Lu6Al4Ni3Cd2O20, ML-estimated fusion temperature: 2157 kelvins (RT)
Students should remember that Cs4SeBr6 has an ML-estimated melting temperature T_m of 750 K.
The ML-estimated temperature of fusion of BrF4 is 205 K.